Output of a DFT surrogate for possibly hypothetical materials.

CuMgInTe3 (P-4)
functional: ML-r2SCAN meta-GGA
lattice contribution to the thermal conductivity at 300 K (directional average, single isotope per element, r2SCAN + BTE): 6.3 W/m-K

Ba4SrY2Lu6S17 (P-1)
functional: ML-r2SCAN+rVV10
lattice contribution to the thermal conductivity at 300 K (directional average, single isotope per element, r2SCAN + BTE): 2.58 W/m-K

BaLa2S4 (Pnma), 300 K
functional: ML-r2SCAN meta-GGA
lattice contribution to thermal conductivity in the isotopically pure limit: 1.81 W/m-K

SrMgO2 (R-3m), 300 K
functional: ML-r2SCAN meta-GGA
lattice contribution to thermal conductivity in the isotopically pure limit: 4.7 W/m-K

KCr(SeO3)2 (Pnma), 300 K
functional: ML-r2SCAN meta-GGA
lattice contribution to thermal conductivity in the isotopically pure limit: 2.26 W/m-K

KU2P3O14 (Pbcn), temperature: 300
functional: ML-r2SCAN meta-GGA
lattice contribution to the thermal conductivity at 300 K (directional average, single isotope per element, r2SCAN + BTE): 0.82 W/m-K

PbTiO4 (P2/c), temperature: 300
functional: ML-r2SCAN meta-GGA
lattice contribution to the thermal conductivity at 300 K (directional average, single isotope per element, r2SCAN + BTE): 6.8 W/m-K

CaSc9ThO15(BO3) (P63/m)
functional: ML-r2SCAN meta-GGA
lattice contribution to the thermal conductivity at 300 K (directional average, single isotope per element, r2SCAN + BTE): 2.58 W/m-K

ordered CaTe0.25Se0.75 (R3m), 300 K
functional: ML-r2SCAN meta-GGA
lattice contribution to thermal conductivity in the isotopically pure limit: 2.81 W/m-K

K3CaCr2O8H (C2/m), 300 K
functional: ML-r2SCAN+U
lattice contribution to thermal conductivity in the isotopically pure limit: 1.03 W/m-K

Li2AcInSe4 (I-42m)
functional: ML-r2SCAN meta-GGA
lattice contribution to the thermal conductivity at 300 K (directional average, single isotope per element, r2SCAN + BTE): 2.12 W/m-K

Ag3AuIn2Ga2Te8 (P2)
functional: ML-r2SCAN+rVV10
lattice contribution to the thermal conductivity at 300 K (directional average, single isotope per element, r2SCAN + BTE): 0.44 W/m-K

Li4CeO4 (Cmcm), 300 K
functional: ML-r2SCAN meta-GGA
lattice contribution to thermal conductivity in the isotopically pure limit: 5.7 W/m-K

KPu2Cu6Te4S3 (P1), 300 K
functional: ML-r2SCAN+rVV10
lattice contribution to thermal conductivity in the isotopically pure limit: 0.86 W/m-K

ordered CdGe0.5Si0.5As2 (I-4)
functional: ML-r2SCAN meta-GGA
lattice contribution to the thermal conductivity at 300 K (directional average, single isotope per element, r2SCAN + BTE): 6.9 W/m-K

CoPtF6 (P-31c), 300 K
functional: ML-r2SCAN+U
lattice contribution to thermal conductivity in the isotopically pure limit: 6.9 W/m-K

PbSi2O6 (P-31m), temperature: 300
functional: ML-r2SCAN meta-GGA
lattice contribution to the thermal conductivity at 300 K (directional average, single isotope per element, r2SCAN + BTE): 24.8 W/m-K

La3SbO3 (C2/m), at 300 K
functional: ML-r2SCAN meta-GGA
lattice contribution to thermal conductivity in the isotopically pure limit: 2.53 W/m-K

K2NaAlAs2 (P21), temperature: 300
functional: ML-r2SCAN meta-GGA
lattice contribution to the thermal conductivity at 300 K (directional average, single isotope per element, r2SCAN + BTE): 1.37 W/m-K

NbVGe2Te6 (P21), 300 K
functional: ML-r2SCAN+rVV10
lattice contribution to thermal conductivity in the isotopically pure limit: 4.1 W/m-K

Zn2Sn2AsP3 (C2)
functional: ML-r2SCAN meta-GGA
lattice contribution to the thermal conductivity at 300 K (directional average, single isotope per element, r2SCAN + BTE): 28.8 W/m-K

AgBa2GaTe4 (Pmn21), 300 K
functional: ML-r2SCAN+rVV10
lattice contribution to thermal conductivity in the isotopically pure limit: 0.46 W/m-K

Be2Ge2Sb3As (C2)
functional: ML-r2SCAN meta-GGA
lattice contribution to the thermal conductivity at 300 K (directional average, single isotope per element, r2SCAN + BTE): 34 W/m-K

B14Se5 (P21/m), 300 K
functional: ML-r2SCAN+rVV10
lattice contribution to thermal conductivity in the isotopically pure limit: 40 W/m-K

Ag2GeS3 (Cc), temperature: 300
functional: ML-r2SCAN meta-GGA
lattice contribution to the thermal conductivity at 300 K (directional average, single isotope per element, r2SCAN + BTE): 0.36 W/m-K

Cs8AuTl3In8 (R-3c)
functional: ML-r2SCAN meta-GGA
lattice contribution to the thermal conductivity at 300 K (directional average, single isotope per element, r2SCAN + BTE): 0.240 W/m-K

Sr5(BO3)3F (Pnma), 300 K
functional: ML-r2SCAN meta-GGA
lattice contribution to thermal conductivity in the isotopically pure limit: 1.37 W/m-K

Sr4Zr2V4Cd3Sb2O24 (Cc), 300 K
functional: ML-r2SCAN meta-GGA
lattice contribution to thermal conductivity in the isotopically pure limit: 1.19 W/m-K

ordered Sr0.25Ca0.75CSe3 (Ibam), 300 K
functional: ML-r2SCAN+rVV10
lattice contribution to thermal conductivity in the isotopically pure limit: 0.47 W/m-K

Li2Ag4SnGe2S9 (C2/c)
functional: ML-r2SCAN+rVV10
lattice contribution to the thermal conductivity at 300 K (directional average, single isotope per element, r2SCAN + BTE): 0.48 W/m-K

Be2SiON2 (Pmc21), at 300 K
functional: ML-r2SCAN meta-GGA
lattice contribution to thermal conductivity in the isotopically pure limit: 126 W/m-K

Ca2HgP2 (Cmc21), at 300 K
functional: ML-r2SCAN+rVV10
lattice contribution to thermal conductivity in the isotopically pure limit: 1.59 W/m-K